Estimated by a model fitted to DFT

Task: estimate the ML-estimated HSE06 result for a complex of Mg replacing a Ti atom and substitutional Mo on the Ti sublattice in rutile TiO2 (P42/mnm).
Answer: binding energy (attraction positive) for Mg_Ti(-2) + Mo_Ti(+2) → Mg_Ti–Mo_Ti(0) 0.33 eV

Q: What does surrogate HSE06 give for W_Si–V_Si pair carrying total charge -2 in Si (Fd-3m) (diamond-cubic)?
A: The activation energy for migration is 2.08 eV.

Task: estimate the surrogate HSE06 result for the Ga_Al-W_Al complex in α-Al2O3 (remark: shallow levels aren't counted).
Answer: thermodynamic charge transition level (+2/+1) from the valence band 3.42 eV

Task: estimate the ML-estimated HSE06 result for an In atom occupying a Ge site paired with Te in place of one Ge atom in diamond-cubic Ge (Fd-3m).
Answer: charge-neutral pair binding energy 1.63 eV

Q: What does ML-estimated HSE06 give for the Al_Ga-Nb_Ga pair in beta-Ga2O3 (C2/m)?
A: The binding energy (positive if they attract) (Al_Ga(0) + Nb_Ga(+1) → Al_Ga–Nb_Ga(+1)) is 0.02 eV.

Task: estimate the estimated HSE06 result for Be substituting for Ge directly beside H at an interstitial site in tetragonal GeO2.
Answer: binding energy evaluated at the valence band's top 0.63 eV

Task: estimate the ML-HSE06 result for Cu on Zr's site next to a vacancy of Zr in baddeleyite (ZrO2) (remark: shallow levels aren't counted).
Answer: -6/-7 ionization level above the VBM 3.77 eV

Q: What does ML-predicted HSE06 give for the nearest-neighbour configuration of interstitial N and the Li interstitial in monoclinic HfO2?
A: The pair binding energy for a Fermi level at mid-gap is 0.64 eV.

Q: What does surrogate HSE06 give for O on N's site next to Ti on Ga's site in wurtzite GaN?
A: The binding energy with pair and constituents neutral is 0.24 eV.

Q: What does surrogate r2SCAN give for Pd migration by the interstitial mechanism in GaSb (F-43m) (zinc-blende, charge 0)?
A: The hopping barrier for long-range diffusion is 0.33 eV.

Q: What does ML-HSE06 give for diffusing Pd interstitials carrying total charge 0 in La2O3 (hexagonal)?
A: The energy barrier for diffusion (excluding formation) is 0.69 eV.

Task: estimate the surrogate HSE06 result for the first-neighbour pair formed by the B_W substitutional defect and a single P atom replacing Se in bulk 2H-WSe2.
Answer: binding energy (positive if they attract) (B_W(0) + P_Se(-1) → B_W–P_Se(-1)) 0.32 eV

Q: What does ML-predicted HSE06 give for the Zn_Y-Zn_Y pair in bixbyite Y2O3 (remark: shallow levels aren't counted)?
A: The -1/-2 thermodynamic level (from VBM) is 1.59 eV.

Q: What does estimated HSE06 give for the nearest-neighbour configuration of the Ca_Al substitutional defect and interstitial Li in wurtzite AlN?
A: The binding energy of the neutral pair is 5.43 eV.

Task: estimate the ML-predicted HSE06 result for the nearest-neighbour pair of the Be_C substitutional defect and a single Be atom replacing C in cubic diamond (C).
Answer: binding energy in the neutral charge state 4.23 eV

Task: estimate the estimated HSE06 result for the nearest-neighbour pair of C occupying one Ga site and substitutional Ga on the As site in zinc-blende GaAs.
Answer: complex binding energy for total charge +1 1.22 eV

Task: estimate the ML-HSE06 result for the nearest-neighbour configuration of Ta on the In sublattice and one F atom in an interstitial position in bixbyite In2O3 (Ia-3) (remark: shallow levels aren't counted).
Answer: ε(+2/+1) referenced to the valence band edge 0.31 eV

Q: What does estimated HSE06 give for interstitial K next to an O interstitial in alpha-quartz SiO2 (P3221) (remark: shallow levels aren't counted)?
A: The 0/-1 thermodynamic level (from VBM) is 3.25 eV.

Q: What does ML-HSE06 give for interstitial Cu in the +2 charge state in Si2N2O (Cmc21) (orthorhombic)?
A: The diffusion barrier is 0.42 eV.

Q: What does estimated HSE06 give for La hopping via vacancies in MgO (Fm-3m) (rock-salt, on Mg's site, paired with a vacancy of Mg, charge -1)?
A: The activation energy for migration is 3.03 eV.

Q: What does estimated HSE06 give for a Cr_i interstitial beside a F atom occupying an O site in InGaZnO4 (P2/m) (an ordered alloy)?
A: The complex binding energy for total charge +4 is -1.09 eV.

Q: What does surrogate HSE06 give for scandium on the hafnium site next to yttrium replacing a hafnium atom in Hf0.5Zr0.5O2 in hafnia's polar orthorhombic form, with Hf and Zr in alternate (001) planes?
A: The stabilization energy of the pair in Sc_Hf(0) + Y_Hf(0) → Sc_Hf–Y_Hf(0) is 0.9 eV.

Q: What does ML-predicted HSE06 give for the nearest-neighbour configuration of substitutional Ti on the Ga site and one N atom in place of a host P atom in zinc-blende GaP (remark: shallow levels aren't counted)?
A: The (0/-1) level measured from the valence band maximum is 1.74 eV.

Q: What does ML-estimated HSE06 give for a nearest-neighbor pair of an Ag atom occupying a Si site and Ag in place of one Si atom in 4H-SiC?
A: The equilibrium binding energy at the conduction band's bottom is -2.46 eV.